Surrogate-model predictions

| Crystal | Method | Remark | Ideal work of separation (W_sep) [J/m2] |
|---|---|---|---|
| I4/mcm CuAl2(211) on R-3m KLaO2(0001) | ML-predicted r2SCAN+rVV10 | this method failed a lab check: work of separation | 0.5 |